Formula & Space group & System & Theory & Remark & Charge-state transition level (0/-) referenced to the VBM [eV] \\
\hline
CaY2O4 & Pnma & Ca on Y's site & ML-HSE06 & further charges may be stable & 0.6 \\